Estimated by a model fitted to DFT

{"compound": "HgIn (10-14) on CsAu (100)", "method": "estimated r²SCAN+rVV10", "remark": "this method failed a lab check: work of separation", "separation work [J m⁻²]": 1.08}
{"compound": "Os(0001) on Nb-ended NbB2(0001) (aluminium diboride structure)", "method": "estimated r²SCAN+rVV10", "remark": "this method has passed no lab check, and failed one on pairs that react", "ideal work of separation (W_sep) [J m⁻²]": 6.17}
{"compound": "monoclinic MoO2 (10-1) on Cu3Sn (100)", "method": "estimated r²SCAN+rVV10", "separation work [J m⁻²]": 1.13}
{"compound": "Cmcm ScGe(111) on Pm-3m AuZn(110)", "method": "estimated r²SCAN+rVV10", "separation work [J m⁻²]": 2.05}
{"compound": "TaNi2 (001) on cubic CdS (110)", "method": "estimated r²SCAN+rVV10", "remark": "this method failed a lab check: work of separation", "separation work [J m⁻²]": 2.16}
{"compound": "Gd3NbO7 (010) on MgGeN2 (010)", "method": "estimated r²SCAN+rVV10", "separation work [J m⁻²]": 1.2}
{"compound": "Fm-3m TiC(100) on F-43m CdS(100)", "method": "estimated r²SCAN+rVV10", "remark": "this method failed a lab check: work of separation", "separation work [J m⁻²]": 0.78}
{"compound": "CoGa (110) on Ir3Si (110)", "method": "estimated r²SCAN+rVV10", "separation work [J m⁻²]": 4.29}